Estimates, from a fitted model

For each compound: ML-estimated band gap [eV]; ML-estimated room-temperature thermal conductivity [W/mK]
CaTi0.94Zr0.06O3: 3.34 3.34
Zr3Mg2Sb4Sn3S17: 1.37 1.00
Al0.97Fe0.03F3: 6.55 9.3
Ge(Mg2Se3)2: 2.45 1.46
Cd3Bi(PO4)3: 3.91 1.53
Cd3AgPO6: 2.98 2.08
Gd3Mg0.5SiS2.1Se4.9 [P63]: 2.24 0.83
Ru(SiP)3: 1.76 11.0
CsSbN2: 2.59 3.95
Al2Se2O7: 5.40 3.15
NdTiNbO6: 3.54 2.06
VIn2CuSe2 [I-4m2]: 0.50 1.34
K4(ZrS5)3: 2.43 1.85
Ni2.88Co0.12Al2Ge3O12 [Ia-3d]: 3.83 5.4
Mg3Bi2(OI4)2 [#12]: 2.27 0.54
BiClSe0.5Te0.5: 0.88 0.67
Bi0.4P0.6: 0.39 3.33
KHgC3Se3N3: 3.18 1.09
CrSb(SeO3)3: 3.01 2.51
CsBiBr3: 1.74 0.294
Sn2SbS1.87Se0.13I3: 1.60 0.53
AlAsMgO: 2.39 7.2
Na2CaGeTe4: 1.34 0.79
VPt3S4 [#223]: 0.92 7.1
Ge0.92Sn0.08PS: 2.06 3.20
Cs4Hg0.96W0.04Se4HO0.5: 1.76 0.346
Cs2GeI1.19F4.81: 3.81 0.79
BaSn0.89Sb0.11O3 [Pm-3m]: 3.40 5.9
KTa3(ReO6)2: 1.86 2.85
ZnAlAsO: 1.97 4.63
H4Pb3Pd4Br4O4: 2.11 0.97
K4WO5: 3.83 1.50